Estimates, from a fitted model

Columns: ML-estimated fundamental band gap [eV]; ML-estimated volume per atom [Å³]; ML-estimated bulk modulus [GPa]; ML-estimated Debye θ [K]
Sr3LaScS6 is 2.62, 25, 59, 300
Rb₂Si₂Zn₃Se₈ is 3.01, 28, 23.9, 190
BaAg₂SiSe₄ is 1.79, 26, 42.3, 180
Tl₄Mn₀.₀₃Pb₀.₉₇Se₃ is 0.39, 29, 30.8, 120
KSi₂Ag₇Te₈ is 1.27, 29, 28.4, 130
Mg1.1Ga1.05Al0.75Ge0.1O4 is 6.10, 10.0, 175, 680
Ga1.3Sb0.7Te0.15 is 0.55, 25, 53, 230
Ba₃Al₂As₄ is 1.38, 30, 41.1, 230
C0.95N0.05I4 is 2.03, 39, 9.0, 100
Mg₃Sc₆Be₂S₁₄ is 2.85, 19.9, 78, 410
orthorhombic Ba₂.₇Y₀.₃Ge₀.₆₃Sb₂.₃₇Se₈ (Pnma, No. 62) is 1.15, 30, 32.6, 190
Bi₃Se₂BrO₁₁ is 3.42, 15.3, 68, 250
Cs₂FeSi₃Se₈ is 2.05, 29, 20.4, 170
Na2FeMo3Se8 is 0.66, 22, 43.8, 210
Na₂.₉₄Ag₀.₀₆WClO₄ is 4.70, 16.9, 36.9, 280
In1.5Ga0.5HgSe4 is 1.56, 27, 35.7, 180
Sr₂CdTe₀.₈Mo₀.₂O₆ is 3.46, 13.6, 130, 390
Ca₂GaBr₇ is 4.45, 33, 15.1, 150
In0.2Ga0.8As0.3P0.7 is 2.01, 22, 79, 370
La₂HgS₄ is 2.26, 25, 64, 220
Al0.9In0.1As (F-43m) is 2.21, 23, 73, 370
Ba₅Si₂S₉ is 3.85, 27, 41.7, 240
Li2Gd2P2Se9 is 2.04, 25, 36.2, 210
Li₂ZnSiSe₄ is 3.08, 22, 43.4, 260